Estimated by a model fitted to DFT

With ML-estimated HSE06, we obtain for a complex of Ag replacing a Si atom and a Cl_i interstitial in silicon (remark: shallow levels aren't counted) a thermodynamic charge transition level (+1/0) from the valence band of 0.38 eV. With surrogate HSE06, we obtain for substitutional Sb on the In sublattice paired with a Na_i interstitial in bixbyite In2O3 a defect-pair binding energy for Sb_In(+2) + Na_i(+1) → Sb_In–Na_i(+3) of -0.69 eV. Calculations on Ru on C's site next to interstitial Ni in 4H-SiC (P63mc) with surrogate HSE06 (remark: shallow levels aren't counted) yield a position of the -1/-2 level above the VBM of 3.01 eV. Calculations on Ga substituting for Si as a nearest neighbour of Cd on the Si sublattice in alpha-quartz SiO2 with surrogate HSE06 yield a pair binding energy for a Fermi level at the conduction band's bottom of -2 eV. Calculations on yttrium substituting for aluminum beside gallium replacing a nitrogen atom in wurtzite AlN with ML-estimated HSE06 yield a binding energy of the +1 complex of 0.55 eV. With estimated HSE06, we obtain for the 1NN complex of Br at a site normally held by C with the Be-on-C substitution in diamond (remark: shallow levels aren't counted) a thermodynamic charge transition level (+1/0) from the valence band of 2.34 eV. With estimated HSE06, we obtain for Al on the Ga site paired with Fe substituting for In in CuAu-I ordered InGaAs2 (P-4m2) (an ordered alloy) a binding energy at E_F = the valence band's top of 0.01 eV. With ML-predicted HSE06 hybrid DFT, we obtain for O on As's site next to interstitial vanadium (V, which isn't a vacancy) in zinc-blende GaAs (F-43m) (remark: shallow levels aren't counted) a double donor level (2+/+) above Ev of 0.37 eV.